# Output of a DFT surrogate (not first-principles results)

- Cr₂O₂(WO₃) (P2₁/c), (001) surface, from the bulk band edges: ML-r²SCAN+U IP 5.16 eV
- MgLi2O6 (P42/mnm), (100) surface, from the bulk band edges: ML-HSE06 hybrid DFT IP 7.29 eV
- (010)-oriented RuTeS surface (Pbca), from the bulk band edges: ML-r2SCAN meta-GGA IP 5.10 eV
- (501̄)-oriented AlVO₂(SeO₃)₂ surface (P2), from the bulk band edges: ML-r2SCAN meta-GGA IP 7.79 eV
- PtS2 (P-3m1), (10-11) surface, from the bulk band edges: ML-HSE06 hybrid DFT IP 6.30 eV
- AlBO3 (P-62c), (10-11) surface, from the bulk band edges: ML-r2SCAN meta-GGA IP 8.47 eV
- (011)-oriented LiSeCN surface (Pnma), from the bulk band edges: ML-HSE06 hybrid DFT IP 6.29 eV
- TmMgAgSb2 (P3m1), (21-30) surface, from the bulk band edges: ML-r2SCAN meta-GGA (remark: 4f levels left out) IP 4.11 eV
- Rb2Na2RuO4 (P21/c), (10-2) surface, from the bulk band edges: ML-r2SCAN meta-GGA IP 2.12 eV
- Ba2NiThO6 (C2/m), (110) surface, from the bulk band edges: ML-HSE06 hybrid DFT IP 4.80 eV
- (001)-oriented CaAlF₅ surface (C2/c), from the bulk band edges: ML-HSE06 hybrid DFT IP 10.40 eV
- (001)-oriented BaAg₂O₄ surface (I4₁/a), from the bulk band edges: ML-r2SCAN meta-GGA IP 5.47 eV
- Ra3CoIrO6 (Cmcm), (010) surface, from the bulk band edges: ML-HSE06 hybrid DFT IP 2.69 eV
- NdSmSc2O6 (P1), (101) surface, from the bulk band edges: ML-HSE06 hybrid DFT (remark: 4f levels left out) IP 6.02 eV
- SrCuSeF (P4/nmm), (102) surface, from the bulk band edges: ML-HSE06 hybrid DFT IP 4.22 eV
- Cd2TeS (P3m1), (11-20) surface, from the bulk band edges: ML-HSE06 hybrid DFT IP 5.57 eV
- (101̄)-oriented Cs₃InP₂ surface (P2₁/c), from the bulk band edges: ML-r²SCAN+rVV10 IP 2.10 eV
- LaBiGeO6 (P312), (0001) surface, from the bulk band edges: ML-HSE06 hybrid DFT IP 5.91 eV
- (201̄)-oriented Rb₃(O₂)₂F surface (Immm), from the bulk band edges: ML-HSE06 hybrid DFT IP 4.00 eV
- (111̄)-oriented Ba₃Ho₂MgC₂O₁₁ surface (Pm), from the bulk band edges: ML-HSE06 hybrid DFT (remark: 4f levels left out) IP 5.69 eV
- (120)-oriented Cs₄ZnAs₂S₈ surface (P1̄), from the bulk band edges: ML-HSE06 hybrid DFT IP 5.31 eV
- Rb3AlP2 (P-1), (10-2) surface, from the bulk band edges: ML-HSE06 hybrid DFT IP 2.14 eV
- (112̄3)-oriented Ni₃(AsO₄)₂ surface (R3̄m), from the bulk band edges: ML-HSE06 hybrid DFT IP 8.28 eV
- SrPdF6 (R-3m), (01-15) surface, from the bulk band edges: ML-HSE06 hybrid DFT IP 10.45 eV